TiNbP in Pnma / ML-r2SCAN meta-GGA / inverse volume compressibility: 191 GPa
BiGaO4 in Cmmm / ML-r2SCAN shifted to the HSE06 gap / birefringence in the long-wavelength limit: 0.188
K2Y2CeS6 in C2/m / ML-r2SCAN+rVV10 shifted to the HSE06 gap / birefringence in the long-wavelength limit: 0.206
AgMg(110)/Ca-terminated calcium zirconate (010) stack / ML-r2SCAN+rVV10 (remark: this method failed a lab check) / angle of contact: 93 °
Cs2Ga2AgSBr7 in R3 / ML-r2SCAN+rVV10 shifted to the HSE06 gap / RI (long-wavelength limit): 1.88
C14H14BrN in P-1 / ML-r2SCAN meta-GGA / r2SCAN gap without SOC: 3.48 eV
Sr2NdPtO6 in P21/c / ML-r2SCAN meta-GGA / g(E_F): 0.457 per eV per atom
beryllium selenide in P42/mnm, 300 K / ML-r2SCAN meta-GGA / percentage of the inverse lifetime of heat-carrying phonons due to four-phonon collisions: 6.2
Ca3Cu6Zn2 in Im-3m / ML-r2SCAN meta-GGA / reflectance dip wavelength: 450 nm
ScAu3In3 in P21/m / ML-r2SCAN meta-GGA / reflectance (λ = 550 nm): 65.9 %
BaCrON2 in C2221 / ML-r2SCAN meta-GGA / predicted direct-gap volume deformation potential a_V: 0.60 eV
Bi4CdO9 in P2/c / ML-HSE06 hybrid DFT / predicted minimum direct energy gap: 2.42 eV